These calculated values have been blurred a little, so none is exact.

System: a niobium–oxygen defect pair (Nb$_\text{Hf}$–O$_\text{i}$) in baddeleyite-type HfO$_{2}$; functional: approximate HSE06; complex binding energy (energy cost of separating the pair) for neutral defects: about 1.26 eV.
The metastable (+1/0) CTL above the VBM obtained with approximate r²SCAN for a carbon–lithium defect pair (CO–LiGa) in beta-Ga$_{2}$O$_{3}$ (remark: C_O–Li_Ga(0) has rearranged away from the named sites) is about 2.68 eV.
If approximate r2SCAN (VASP, relaxed) is used for Se for Si in plane 1 (site 3, with 6 Ti and 2 Si as neighbours) at a contact of amorphous Ti0.50Si0.50 on Si, sample 11, the resulting electron Schottky barrier shift Δφ$_{Bn}$ is 0.09 eV.
We report the approximate r2SCAN+rVV10 with HSE06 band edges CBM of ZnSnAs$_{2}$ relative to Ge$_{3}$N$_{4}$ for I-42d ZnSnAs2(110) on P31c Ge3N4(10-10) as about -1.91 eV.
For the complex binding energy (energy cost of separating the pair) for Si$_\text{Hf}$ (q = 0) + V$_\text{Hf}$ (q = -4) -> (Si$_\text{Hf}$-V$_\text{Hf}$) (q = -4) for a silicon–vacancy defect pair (SiHf–VHf) in monoclinic HfO$_{2}$ (P2$_{1}$/c, #14) (remark: Si_Hf–v_Hf(-4) may not be converged; Si_Hf–v_Hf can rearrange into a lower defect; v_Hf(-4) may not be converged), the approximate PBE0 value is 2.4 eV.
The complex binding energy (energy cost of separating the pair) for F$_\text{O}$ (q = +1) + N$_\text{O}$ (q = +5) -> (F$_\text{O}$-N$_\text{O}$) (q = +6) that approximate r²SCAN assigns to a fluorine–nitrogen defect pair (FO–NO) in hexagonal La$_{2}$O$_{3}$ (P$\bar{3}$m1, #164) (remark: the host may rearrange around F_O–N_O(+6); F_O–N_O(+6) may not be converged; the host may rearrange around N_O(+5); N_O(+5) may not be converged) is about -0.32 eV.
Question: For a germanium–nitrogen defect pair (GeIn–NO) in cubic In$_{2}$O$_{3}$ (remark: the host may rearrange around Ge_In–N_O(+5); Ge_In–N_O(+5) may not be converged), what is the (+5/+3) CTL above the VBM in approximate r²SCAN? Answer: -0.68 eV.
Modelling a carbon–zinc defect pair (CN–ZnGa) in α-GaN with approximate r²SCAN, one finds that the lowest energy found at a separation of 3.74 Å relative to the nearest-neighbor pair (charge state -2) is -0.4 eV.
